Estimates, from a fitted model

ML-estimated band gap [electron-volts]:
K2Se4Hg3 1.9
Tl4InSnBr9 2.7
Zn0.94Al0.06O 3.4
Mn4Nb2S9 1.5
Ce8Bi2S15 1.4
Ba3GeSb2S8 2.0
KCd4In5S12 2.3
MgLi2SnS4 (#82) 3.2
Mg3Ge3Pb2C8N18 3.5
ZnHg2S3 1.3
CdO0.51Te0.49 1.1
ordered P1.5Sb0.5Zn3 0.9
KSrPSe4 2.8
Na2Zr0.1Ti0.9W2O9 (#9) 3.3
Ho3BeAs3O13 5.4
Cs3Bi6Te10I 0.32